Values estimated by a neural network.

ML-r2SCAN run on Ru3Cd on amorphous Al2O3 (remark: a learned potential made the glass) finished: unrelaxed work of adhesion = 0.85 J m⁻²
ML-r2SCAN+rVV10 run on glassy Al2O3-doped Y2O3 (23 mol% Al2O3) (remark: a learned potential made the glass) finished: Young modulus = 115 GPa
ML-HSE06 run on MnO9Sb2Sr3 (space group C2/c, no. 15) finished: ε∞ = 3.67
ML-r2SCAN+rVV10 run on beryllium zinc cadmium telluride Be3Zn7Cd2Te12 (space group Cc, no. 9), T/K = 300 finished: lattice thermal conductivity without isotope scattering = 6.4 W m⁻¹ K⁻¹
ML-r2SCAN run on Pt (space group P63/mmc, no. 194), isolated Zr impurity finished: solution energy relative to the elemental solute = -4.24 eV
ML-HSE06 run on AgFNiO4S (space group P-1, no. 2) finished: ε∞ = 2.92
ML-r2SCAN+rVV10 run on amorphous Sb39Ge5Te56 (remark: a learned potential made the glass) finished: mass density = 5.82 g/cc
ML-r2SCAN, quasi-harmonic to first order run on bismuth scandium oxide BiScO3 (space group I4/m, no. 87) finished: r2SCAN-calculated average linear thermal expansivity at room temperature = 5.1 ×10⁻⁶ K⁻¹
ML-r2SCAN+rVV10 run on amorphous Sb33Bi15Te52 (remark: a learned potential made the glass) finished: mass density = 6.10 g/cc
ML-r2SCAN run on BaCa3Al12Ru4 intermetallic (space group Pbcn, no. 60) finished: estimated band gap Eg = 0.00 eV
ML-r2SCAN run on niobium magnesium oxide NbMgO (space group P4/nmm, no. 129) finished: Drude plasma energy ħΩ_p = 4.48 eV
ML-r2SCAN run on TaCrB (space group Pnma), neutral Ta vacancy, Ta-rich finished: ΔEf = 4.78 eV
ML-r2SCAN run on glassy SiO2-Al2O3-Y2O3 (molar ratio 85.7:10.3:4) (remark: a learned potential made the glass) finished: estimated band gap Eg including band-tail states = 4.83 eV
ML-r2SCAN+rVV10 run on Sn(101) contact to 1L BiOI finished: rigid work of separation = 0.27 J m⁻²
ML-HSE06 run on C7H19IN2 (space group P21/c, no. 14) finished: estimated band gap Eg = 5.81 eV
ML-r2SCAN run on yttrium palladium antimonide Y3Pd12Sb (space group P4/mmm, no. 123) finished: Drude plasma energy ħΩ_p = 3.09 eV
ML-r2SCAN run on Cd3Se12TaVZr2 (space group P-1, no. 2) finished: low-frequency dielectric constant = 38.2
ML-RPBE run on Mg2CrIr5Pt2 (space group P4/mbm), (100) surface finished: RPBE-calculated nitrogen adsorption energy ΔE_N* = -0.64 eV
ML-r2SCAN with HSE06 band edges run on In5P3S3 (space group Pmm2, no. 25), V_In, defect formation energy minimized over growth conditions (remark: further charges may be stable) finished: defect formation energy at mid-gap = 2.63 eV
ML-r2SCAN+rVV10 with HSE06 band edges run on AgF4InRaTe (space group P4/nmm, no. 129), V_Te (remark: further charges may be stable) finished: E(+1/0) - E_VBM = 0.56 eV
ML-r2SCAN run on amorphous Ge35Te37Se28 (remark: a learned potential made the glass) finished: low-frequency dielectric constant = 17.5
ML-r2SCAN+rVV10 run on MgTa2O6(100) [P42/mnm] grown on Si2N2O(110) [Cmc21] (remark: this method failed a lab check) finished: work of separation (WoS) = 1.84 J m⁻²
ML-r2SCAN run on lithium tungsten nitride Li3WN3 (space group Cc, no. 9), (1 1 1) facet finished: ionization potential = 4.10 eV
ML-HSE06 run on NaLiThS3 (space group P21/m), Li vacancy (remark: further charges may be stable) finished: E(0/−1) - E_VBM = 0.62 eV